Estimated by a model fitted to DFT

TiAl (110) (P4/mmm)/Ga2Te5 (101) (I4/m) stack by ML-estimated r2SCAN+rVV10 (remark: this method failed a lab check: work of separation) => work of separation (WoS) 1.8 J m⁻²